{"formula": "La2Pt4AgSi3", "sg": "#115", "xc": "ML-r2SCAN", "permittivity at 633 nm (ε2)": 13}
{"formula": "Ba2ZnGa3Sn4", "sg": "P-4m2", "xc": "ML-r2SCAN", "permittivity at 633 nm (ε2)": 27}
{"formula": "Pd3Cu2In2", "sg": "#12", "xc": "ML-r2SCAN", "permittivity at 633 nm (ε2)": 9}
{"formula": "CaPd2B", "sg": "#180", "xc": "ML-r2SCAN", "permittivity at 633 nm (ε2)": 15}
{"formula": "Cu3TiTe4", "sg": "#215", "xc": "ML-r2SCAN", "permittivity at 633 nm (ε2)": 7}
{"formula": "Hf2Mn2Al", "sg": "#127", "xc": "ML-r2SCAN", "permittivity at 633 nm (ε2)": 22}
{"formula": "Mg5Rh6Si", "sg": "#71", "xc": "ML-r2SCAN", "permittivity at 633 nm (ε2)": 15}
{"formula": "VMoIrPt", "sg": "Pmmm", "xc": "ML-r2SCAN", "permittivity at 633 nm (ε2)": 42}